Estimated by a model fitted to DFT

When Co migration by the interstitial mechanism in SiC in F-43m (3C, charge +3) is calculated with ML-estimated r2SCAN, the activation energy for migration is 3.46 eV.

We ran ML-HSE06 on bromine migration by the interstitial mechanism in La2O3 in P-3m1 (hexagonal, charge +1) and found that its migration energy is 1.01 eV.